A fitted model's guesses for real and hypothetical materials:

We ran an ML model of a learned potential on amorphous silicon magnesium oxynitride (Si0.65Mg0.35O0.913N0.491) and found that its volumetric mass density is 2.7 g/cc.